crystal & symmetry & functional & elastic shear modulus [GPa] \\
\hline
AlCo2O4 & P2_1/m & ML-r2SCAN+U & 86 \\